Surrogate-model predictions

hexagonal PtSb(10-10) grown on rhombohedral Y2C(0001)
functional: surrogate r2SCAN+rVV10
work of separation: 2.3 J/m²

orthorhombic Nb2C(100) grown on tetragonal YSi2(101)
functional: surrogate r2SCAN+rVV10
work of separation: 3.57 J/m²

Fm-3m Ag(100) on F-43m AlP(100)
functional: surrogate r2SCAN+rVV10
remark: this method failed a lab check: work of separation
work of separation: 1.34 J/m²

Pm-3m HoRh(100) on Pm-3m LaSn3(111)
functional: surrogate r2SCAN+rVV10
work of separation: 2.83 J/m²

I-43d Y2C3(100) on P4/mbm Hf3Ge2(100)
functional: surrogate r2SCAN+rVV10
work of separation: 2.7 J/m²

hexagonal Zr5Al3C(10-10) grown on hexagonal Mn5Ge3(10-10)
functional: surrogate r2SCAN+rVV10
work of separation: 2.77 J/m²

hexagonal Sc5Ge3(0001) grown on rhombohedral Sb2TeSe2(0001)
functional: surrogate r2SCAN+rVV10
remark: this method failed a lab check: work of separation
work of separation: 2.01 J/m²

trigonal BaMg2P2(10-11) grown on orthorhombic BaH2(001)
functional: surrogate r2SCAN+rVV10
work of separation: 0.67 J/m²

TiO2(100) (P4_2/mnm) grown on rhombohedral BaGeF6(01-12)
functional: surrogate r2SCAN+rVV10
work of separation: 0.61 J/m²

Fe(110)/Mo-terminated Mo3Si(001) (A15 structure)
functional: surrogate r2SCAN+rVV10
remark: this method has passed no lab check, and failed one on pairs that react
work of separation: 4.98 J/m²

tetragonal NbTe4(110) grown on orthorhombic La4O4Se3(110)
functional: surrogate r2SCAN+rVV10
remark: this method failed a lab check: work of separation
work of separation: 0.67 J/m²

orthorhombic ScGe(111) grown on cubic Cu3Au(100)
functional: surrogate r2SCAN+rVV10
work of separation: 2.68 J/m²

Fm-3m GeTe(110) on Pbcn MgTe2O5(110)
functional: surrogate r2SCAN+rVV10
work of separation: 0.4 J/m²

hexagonal Nb5N6(10-10) grown on tetragonal HfO2(100)
functional: surrogate r2SCAN+rVV10
remark: this method failed a lab check: work of separation
work of separation: 2.45 J/m²

tetragonal CuAu(110) grown on TaN(10-11) (P-6m2)
functional: surrogate r2SCAN+rVV10
work of separation: 3.76 J/m²

tetragonal MnPd(110) grown on hexagonal ZrB2(11-20)
functional: surrogate r2SCAN+rVV10
work of separation: 3.51 J/m²